Output of a DFT surrogate for materials that may not exist (not simulated directly)

## SrMgNiF₆ in No. 163
ML-r2SCAN results
average longitudinal optical (LO) phonon energy: 47.5 meV

## Ba3Mg2Si2N6 in C2/c
ML-r2SCAN results
average longitudinal optical (LO) phonon energy: 48.9 meV

## Ca₂ZnWO₆ in No. 14
ML-r2SCAN results
average longitudinal optical (LO) phonon energy: 71.0 meV

## NbO₂F₂ in No. 2
ML-r2SCAN+rVV10 and r2SCAN results
average longitudinal optical (LO) phonon energy: 69.7 meV